Surrogate-model predictions

surrogate hybrid DFT (HSE06) predicts that the Cr interstitial adjacent to a substitutional Nb impurity at the Zn site in zinc(II) oxide has a pairing energy (energy released on pairing) for Nb_{Zn}⁺² + Cr_{i}⁺¹ -> (Nb_{Zn}–Cr_{i})⁺³ of -0.3 eV. surrogate hybrid DFT (HSE06) gives the Cl interstitial adjacent to a missing O atom in rutile stannic oxide a pairing energy (energy released on pairing) for p-type limit, EF = Ev of -0.55 eV. ML-predicted hybrid DFT (HSE06) gives Al on Ga's site next to La on Ga's site in zinc-blende GaP in F-43m a pairing energy (energy released on pairing) for neutral defects of 0.06 eV. ML-hybrid DFT (HSE06) predicts that a substitutional Sr impurity at the B site adjacent to a substitutional Al impurity at the B site in cubic boron nitride in F-43m has a pairing energy (energy released on pairing) for n-type limit, EF = Ec of -0.16 eV. ML-estimated hybrid DFT (HSE06) gives a substitutional W impurity at the Zr site adjacent to a substitutional Cd impurity at the Zr site in monoclinic zirconium oxide a pairing energy (energy released on pairing) for Cd_{Zr}⁻² + W_{Zr}⁻¹ -> (Cd_{Zr}–W_{Zr})⁻³ of -0.18 eV. ML-predicted hybrid DFT (HSE06) predicts that the Li interstitial adjacent to a single vacancy in cubic carbon in Fd-3m has a pairing energy (energy released on pairing) for neutral defects of 7.14 eV. surrogate hybrid DFT (HSE06) predicts that a substitutional Ta impurity at the Sn site adjacent to a substitutional Al impurity at the Sn site in alpha-stannous oxide in P4/nmm has a pairing energy (energy released on pairing) for Al_{Sn}⁺¹ + Ta_{Sn}⁺¹ -> (Al_{Sn}–Ta_{Sn})⁺² of -0.16 eV. estimated hybrid DFT (HSE06) predicts that Nb on Si's site next to interstitial vanadium (V, which isn't a vacancy) in 4H-SiC in P63mc has a pairing energy (energy released on pairing) for Nb_{Si}⁺¹ + vanadium_{i}⁺¹ -> (Nb_{Si}–vanadium_{i})⁺² of 0.69 eV. estimated hybrid DFT (HSE06) predicts that a substitutional Sr impurity at the Hf site adjacent to a substitutional Al impurity at the Hf site in m-hafnium dioxide has a pairing energy (energy released on pairing) for Al_{Hf}⁰ + Sr_{Hf}⁰ -> (Al_{Hf}–Sr_{Hf})⁰ of 1.73 eV. ML-predicted hybrid DFT (HSE06) predicts that W on Se's site next to interstitial Fe in 2H-WSe2 in P63/mmc has a pairing energy (energy released on pairing) for neutral defects of 0.16 eV. ML-hybrid DFT (HSE06) gives a substitutional Cl impurity at the O site adjacent to a substitutional Br impurity at the O site in bixbyite indium sesquioxide in Ia-3 a pairing energy (energy released on pairing) for Br_{O}⁺³ + Cl_{O}⁺¹ -> (Br_{O}–Cl_{O})⁺⁴ of -0.67 eV. ML-estimated hybrid DFT (HSE06) predicts that a missing B atom adjacent to a substitutional Cl impurity at the As site in cubic boron arsenide in F-43m has a pairing energy (energy released on pairing) for n-type limit, EF = Ec of 2.64 eV. ML-predicted hybrid DFT (HSE06) predicts that a missing Al atom adjacent to a substitutional Fe impurity at the Al site in aluminum nitride has a pairing energy (energy released on pairing) for EF = Ev + Eg/2 of 0.4 eV. ML-predicted hybrid DFT (HSE06) predicts that a vacancy of S next to interstitial N in 2H-MoS2 in P63/mmc has a pairing energy (energy released on pairing) for v_{S}⁻¹ + N_{i}⁰ -> (v_{S}–N_{i})⁻¹ of 2.22 eV. ML-estimated hybrid DFT (HSE06) gives a missing Ga atom adjacent to a substitutional Y impurity at the Ga site in gallium(III) nitride a pairing energy (energy released on pairing) for Y_{Ga}⁰ + v_{Ga}⁻¹ -> (Y_{Ga}–v_{Ga})⁻¹ of 0.53 eV. ML-predicted hybrid DFT (HSE06) predicts that a substitutional Na impurity at the Zn site adjacent to a Ga-on-Zn antisite defect in monoclinic IGZO in P2/m (an ordered alloy) has a pairing energy (energy released on pairing) for Ga_{Zn}⁺¹ + Na_{Zn}⁻¹ -> (Ga_{Zn}–Na_{Zn})⁰ of 0.45 eV. ML-estimated hybrid DFT (HSE06) predicts that the Li interstitial adjacent to a substitutional Mo impurity at the Ti site in rutile titania has a pairing energy (energy released on pairing) for Mo_{Ti}⁺¹ + Li_{i}⁺¹ -> (Mo_{Ti}–Li_{i})⁺² of -0.04 eV. ML-hybrid DFT (HSE06) predicts that As on O's site next to Li on Al's site in α-Al2O3 in R-3c has a pairing energy (energy released on pairing) for As_{O}⁺¹ + Li_{Al}⁻² -> (As_{O}–Li_{Al})⁻¹ of 1.64 eV. ML-estimated hybrid DFT (HSE06) gives the vanadium interstitial adjacent to a substitutional Fe impurity at the Si site in beta-silicon nitride a pairing energy (energy released on pairing) for Fe_{Si}⁻¹ + vanadium_{i}⁺¹ -> (Fe_{Si}–vanadium_{i})⁰ of 2.22 eV. ML-hybrid DFT (HSE06) predicts that the Mn interstitial adjacent to the Mn interstitial in silicon has a pairing energy (energy released on pairing) for Mn_{i}⁺¹ + Mn_{i}⁺¹ -> (Mn_{i}–Mn_{i})⁺² of 0.77 eV. ML-hybrid DFT (HSE06) predicts that a substitutional Hf impurity at the Si site adjacent to a substitutional Cd impurity at the Si site in α-quartz silicon dioxide in P3221 has a pairing energy (energy released on pairing) for Cd_{Si}⁻¹ + Hf_{Si}⁰ -> (Cd_{Si}–Hf_{Si})⁻¹ of 0.34 eV. ML-estimated hybrid DFT (HSE06) predicts that a substitutional Sc impurity at the Zr site adjacent to a substitutional Ba impurity at the Hf site in monoclinic ordered Hf0.5Zr0.5O2 in Pc (an ordered alloy) has a pairing energy (energy released on pairing) for neutral defects of 0.77 eV. estimated hybrid DFT (HSE06) predicts that a substitutional Ga impurity at the In site adjacent to a substitutional Al impurity at the In site in indium(III) phosphide has a pairing energy (energy released on pairing) for EF = Ev + Eg/2 of -0.04 eV. ML-predicted hybrid DFT (HSE06) gives the C interstitial adjacent to a substitutional Sn impurity at the Ga site in CuAu-I ordered In0.5Ga0.5As (an ordered alloy) a pairing energy (energy released on pairing) for Sn_{Ga}⁺¹ + C_{i}⁰ -> (Sn_{Ga}–C_{i})⁺¹ of 0.13 eV. surrogate hybrid DFT (HSE06) predicts that a substitutional O impurity at the Si site adjacent to a substitutional Cr impurity at the Ge site in zinc-blende Si0.5Ge0.5 (an ordered alloy) has a pairing energy (energy released on pairing) for neutral defects of 1.29 eV. ML-predicted hybrid DFT (HSE06) gives a substitutional Mo impurity at the Ga site adjacent to a substitutional Li impurity at the Ga site in monoclinic gallia a pairing energy (energy released on pairing) for Li_{Ga}⁻¹ + Mo_{Ga}⁺² -> (Li_{Ga}–Mo_{Ga})⁺¹ of 2.23 eV. ML-hybrid DFT (HSE06) gives a substitutional Mn impurity at the Ce site adjacent to a substitutional Ge impurity at the Ce site in ceria (cerium(IV) oxide) a pairing energy (energy released on pairing) for Ge_{Ce}⁻¹ + Mn_{Ce}⁻² -> (Ge_{Ce}–Mn_{Ce})⁻³ of 0.26 eV. estimated hybrid DFT (HSE06) predicts that the Cu interstitial adjacent to a substitutional Si impurity at the Y site in cubic yttrium(III) oxide in Ia-3 has a pairing energy (energy released on pairing) for Si_{Y}⁺¹ + Cu_{i}⁺² -> (Si_{Y}–Cu_{i})⁺³ of 0.59 eV. ML-estimated hybrid DFT (HSE06) gives La on Sc's site next to Sb on Sc's site in cubic Sc2O3 in Ia-3 a pairing energy (energy released on pairing) for neutral defects of 0.22 eV. ML-estimated hybrid DFT (HSE06) gives the Cr interstitial adjacent to a substitutional Sr impurity at the La site in hexagonal lanthanum(III) oxide in P-3m1 a pairing energy (energy released on pairing) for Sr_{La}⁻¹ + Cr_{i}⁺⁴ -> (Sr_{La}–Cr_{i})⁺³ of 0.92 eV. ML-predicted hybrid DFT (HSE06) predicts that the Cl interstitial adjacent to a substitutional Se impurity at the S site in 2H-tungsten disulphide in P63/mmc has a pairing energy (energy released on pairing) for Se_{S}⁰ + Cl_{i}⁰ -> (Se_{S}–Cl_{i})⁰ of 0.06 eV. surrogate hybrid DFT (HSE06) gives a substitutional Si impurity at the Ca site adjacent to a substitutional Ge impurity at the Ca site in cubic calcium fluoride in Fm-3m a pairing energy (energy released on pairing) for Ge_{Ca}⁰ + Si_{Ca}⁺² -> (Ge_{Ca}–Si_{Ca})⁺² of 1 eV.